Surrogate-model predictions

When TaAs(103) (I41md)/YOF(0001) (R-3m) is calculated with estimated r2SCAN+rVV10 (remark: this method failed a lab check: work of separation), the work per unit area to separate the interface into two free surfaces is 0.48 J/m2.
When Pmn21 Ag3PS4(100) on Immm Rb2PtS2(011) is calculated with estimated r2SCAN+rVV10, the work per unit area to separate the interface into two free surfaces is 0.58 J/m2.
When Cu3Au(110) (Pm-3m)/Sn(110) (I41/amd) is calculated with estimated r2SCAN+rVV10, the work per unit area to separate the interface into two free surfaces is 2.12 J/m2.
When LiPb(11-20) (R-3m)/As2Se3(010) (P21/c) is calculated with estimated r2SCAN+rVV10 (remark: this method failed a lab check: work of separation), the work per unit area to separate the interface into two free surfaces is 0.54 J/m2.
We ran estimated r2SCAN+rVV10 on Zr5Te6(11-20) (P-3m1)/Mo3Ge(100) (Pm-3n) and found that its work per unit area to separate the interface into two free surfaces is 2.87 J/m2.
We ran estimated r2SCAN+rVV10 on ScPd3(110) (Pm-3m)/VFeSb(110) (F-43m) (remark: this method failed a lab check: work of separation) and found that its work per unit area to separate the interface into two free surfaces is 3.41 J/m2.
We ran estimated r2SCAN+rVV10 on Pm-3m VRh3(100) on P-6m2 MoP(0001) and found that its work per unit area to separate the interface into two free surfaces is 5.85 J/m2.
We ran estimated r2SCAN+rVV10 on Pm-3m AuZn(111) on P63/mmc Hf(0001) and found that its work per unit area to separate the interface into two free surfaces is 3.71 J/m2.
When ZrPtGe(001) (Pnma)/Ti(10-11) (P63/mmc) is calculated with estimated r2SCAN+rVV10, the work per unit area to separate the interface into two free surfaces is 4.45 J/m2.
When V3S(101) (I-42m)/Ta2Te3(20-1) (C2/m) is calculated with estimated r2SCAN+rVV10, the work per unit area to separate the interface into two free surfaces is 1.24 J/m2.
When P-31m Ta2N(10-10) on Pnma NdGaO3(110) is calculated with estimated r2SCAN+rVV10 (remark: this method failed a lab check: work of separation), the work per unit area to separate the interface into two free surfaces is 2.54 J/m2.
When TiRu(100) (Pm-3m)/GaP(110) (F-43m) is calculated with estimated r2SCAN+rVV10 (remark: this method failed a lab check: work of separation), the work per unit area to separate the interface into two free surfaces is 3.09 J/m2.
When Sc5Ge3(10-11) (P63/mcm)/CaCd2As2(0001) (P-3m1) is calculated with estimated r2SCAN+rVV10 (remark: this method failed a lab check: work of separation), the work per unit area to separate the interface into two free surfaces is 1.6 J/m2.
When TaB2(10-11) (P6/mmm)/YbHg(110) (Pm-3m) is calculated with estimated r2SCAN+rVV10, the work per unit area to separate the interface into two free surfaces is 2.34 J/m2.
When Cmcm LaRh(010) on P-6m2 NbN(10-10) is calculated with estimated r2SCAN+rVV10, the work per unit area to separate the interface into two free surfaces is 2.53 J/m2.
When Cu3NbSe4(100) (P-43m)/GaAs(100) (F-43m) is calculated with estimated r2SCAN+rVV10, the work per unit area to separate the interface into two free surfaces is 1.03 J/m2.
We ran estimated r2SCAN+rVV10 on Pd4Se(001) (P-421c)/Cu3VS4(100) (P-43m) (remark: this method failed a lab check: work of separation) and found that its work per unit area to separate the interface into two free surfaces is 1.88 J/m2.
We ran estimated r2SCAN+rVV10 on R-3 Pd20Te7(01-12) on P21/c SrNb2O6(011) (remark: this method failed a lab check: work of separation) and found that its work per unit area to separate the interface into two free surfaces is 0.78 J/m2.
When CuTe(001) (Pmmn)/PbClF(001) (P4/nmm) is calculated with estimated r2SCAN+rVV10 (remark: this method failed a lab check: work of separation), the work per unit area to separate the interface into two free surfaces is 0.27 J/m2.
We ran estimated r2SCAN+rVV10 on PtSn(10-10) (P63/mmc)/AlP(100) (F-43m) (remark: this method failed a lab check: work of separation) and found that its work per unit area to separate the interface into two free surfaces is 1.87 J/m2.
When Ir(110) (Fm-3m)/ZrSi2(021) (Cmcm) is calculated with estimated r2SCAN+rVV10, the work per unit area to separate the interface into two free surfaces is 5.07 J/m2.
We ran estimated r2SCAN+rVV10 on PbTiO3(100) (P4mm)/BiS2(10-1) (C2/m) and found that its work per unit area to separate the interface into two free surfaces is 0.86 J/m2.
When CuInTe2(001) (I-42d)/Ba3In2O6(001) (I4/mmm) is calculated with estimated r2SCAN+rVV10, the work per unit area to separate the interface into two free surfaces is 0.67 J/m2.
When NdZn(110) (Pm-3m)/GeTe(111) (Fm-3m) is calculated with estimated r2SCAN+rVV10 (remark: this method failed a lab check: work of separation), the work per unit area to separate the interface into two free surfaces is 1.67 J/m2.